Output of a DFT surrogate for materials that may not exist

| Formula | Symmetry | System | Theory | Result |
|---|---|---|---|---|
| Sc3Zn2Si3 | P-6m2 | (11-28) surface | ML-r2SCAN | E_vac − E_F 4.0 eV |
| CaTaSbO6 | P-31c | (11-22) facet | ML-r2SCAN | surface formation energy 1.0 J m⁻² |
| CuSn2Sb3 | Cm | - | ML-r2SCAN+rVV10 | estimated energy gap 0.0 eV |
| Ca4BiNTe | Cmcm | - | ML-r2SCAN+rVV10 | hole mass 0.4 m0 |